Learned estimates of DFT results (not first-principles results):

[ML-r2SCAN] La₁₅Mg₁₆Ge₁₆ (I4mm): shear modulus G = 39.4 GPa
[ML-r2SCAN+rVV10] ordered In₄HgP₄Se₀.₅S₀.₅ (R3m): shear modulus G = 27.4 GPa
[ML-r2SCAN] KSi₂P₃ (C2/c): shear modulus G = 26.5 GPa
[ML-r2SCAN+U] PbCoSiO4 (P21): shear modulus G = 27.2 GPa